# Predictions of a model fitted to DFT for known or invented materials (not simulated directly)

According to ML-r²SCAN+rVV10, amorphous In2O3-Al2O3-ZnO (molar ratio 29.5:25.6:45) (remark: a learned potential made the glass) has a density of 5.34 g cm⁻³.

At the ML-r²SCAN+rVV10 level, amorphous In54Sn32P14 oxide (remark: a learned potential made the glass) shows a density of 6.17 g cm⁻³.

According to ML-r²SCAN+rVV10, amorphous MgO-HfO2 (molar ratio 61:39) (remark: a learned potential made the glass) has a density of 6.25 g cm⁻³.

According to ML-DFT (r2SCAN), amorphous Ta50Ni29Nb21 (remark: a learned potential made the glass) has a density of 13.16 g cm⁻³.

According to ML-r²SCAN+rVV10, amorphous Hf0.85Bi0.15O0.77N0.77 (remark: a learned potential made the glass) has a density of 9.89 g cm⁻³.

At the ML-r²SCAN+rVV10 level, amorphous Ge44S22Te26Se8 (remark: a learned potential made the glass) shows a density of 4.61 g cm⁻³.

At the ML-r²SCAN+rVV10 level, amorphous Al2O3-SiO2-Ta2O5 (molar ratio 32.4:56.1:11.5) (remark: a learned potential made the glass) shows a density of 3.60 g cm⁻³.

According to ML-r²SCAN+rVV10, amorphous TeO2-Al2O3 (molar ratio 81.7:18.3) (remark: a learned potential made the glass) has a density of 4.91 g cm⁻³.

At the ML-r²SCAN+rVV10 level, amorphous Ta56N44 oxide (remark: a learned potential made the glass) shows a density of 6.09 g cm⁻³.

According to ML-r²SCAN+rVV10, amorphous Zr0.42Al0.3Hf0.28O1.42N0.29 (remark: a learned potential made the glass) has a density of 6.26 g cm⁻³.

According to ML-DFT (r2SCAN), amorphous Co65Fe22B13 (remark: a learned potential made the glass) has a density of 8.26 g cm⁻³.

According to ML-r²SCAN+rVV10, amorphous Se60Sb33Ge7 (remark: a learned potential made the glass) has a density of 5.02 g cm⁻³.

At the ML-r²SCAN+rVV10 level, amorphous Si67Zr21Al12 oxynitride with 13% N (remark: a learned potential made the glass) shows a density of 3.06 g cm⁻³.

At the ML-r²SCAN+rVV10 level, amorphous Al0.42Si0.38Hf0.2O0.72N0.72 (remark: a learned potential made the glass) shows a density of 4.66 g cm⁻³.

At the ML-r²SCAN+rVV10 level, amorphous Si0.84B0.1Ba0.06O0.76N0.76 (remark: a learned potential made the glass) shows a density of 2.85 g cm⁻³.

According to ML-r²SCAN+rVV10, B24.4Bi16.2O56.4N3 glass (remark: a learned potential made the glass) has a density of 5.75 g cm⁻³.

At the ML-r²SCAN+rVV10 level, amorphous Nb0.43Si0.41Hf0.16O1.87N0.23 (remark: a learned potential made the glass) shows a density of 4.39 g cm⁻³.

At the ML-r²SCAN+rVV10 level, amorphous La64Si25Hf11 oxide (remark: a learned potential made the glass) shows a density of 5.86 g cm⁻³.

According to ML-r²SCAN+rVV10, amorphous Ta2O5-TiO2-Al2O3 (molar ratio 27.6:50.7:21.6) (remark: a learned potential made the glass) has a density of 5.50 g cm⁻³.

According to ML-r²SCAN+rVV10, amorphous Si36In33Ga19Zn12 oxide (remark: a learned potential made the glass) has a density of 4.68 g cm⁻³.

According to ML-r²SCAN+rVV10, amorphous SiO2-Ta2O5-HfO2 (molar ratio 56.6:15.6:27.7) (remark: a learned potential made the glass) has a density of 5.17 g cm⁻³.

At the ML-r²SCAN+rVV10 level, amorphous Te44Sb33Se15Ge8 (remark: a learned potential made the glass) shows a density of 5.62 g cm⁻³.

According to ML-r²SCAN+rVV10, amorphous Al69Hf31 oxide (remark: a learned potential made the glass) has a density of 5.60 g cm⁻³.

At the ML-r²SCAN+rVV10 level, amorphous Si0.88Sr0.12O0.45N0.95 (remark: a learned potential made the glass) shows a density of 3.09 g cm⁻³.

At the ML-r²SCAN+rVV10 level, amorphous SiO2-MgO-B2O3-Al2O3 (molar ratio 58.4:29.2:7.9:4.5) (remark: a learned potential made the glass) shows a density of 2.49 g cm⁻³.

According to ML-r²SCAN+rVV10, amorphous Te67Ga33 (remark: a learned potential made the glass) has a density of 5.38 g cm⁻³.

At the ML-r²SCAN+rVV10 level, amorphous HfO2-La2O3-SiO2 (molar ratio 48.4:24.2:27.3) (remark: a learned potential made the glass) shows a density of 6.67 g cm⁻³.

According to ML-r²SCAN+rVV10, amorphous SiO2-MgO-TiO2-B2O3 (molar ratio 61.8:18.8:14.7:4.7) (remark: a learned potential made the glass) has a density of 2.56 g cm⁻³.

At the ML-r²SCAN+rVV10 level, amorphous Al2O3-Sc2O3-Lu2O3 (41 mol% Sc2O3 and 9 mol% Lu2O3, balance Al2O3) (remark: a learned potential made the glass) shows a density of 4.06 g cm⁻³.

At the ML-r²SCAN+rVV10 level, amorphous Te45Se38Al17 (remark: a learned potential made the glass) shows a density of 4.88 g cm⁻³.

At the ML-DFT (r2SCAN) level, amorphous Zr52Cu39Ir5Co4 (remark: a learned potential made the glass) shows a density of 7.95 g cm⁻³.

At the ML-r²SCAN+rVV10 level, amorphous Sn0.5Zn0.41In0.09O1.545 (remark: a learned potential made the glass) shows a density of 6.35 g cm⁻³.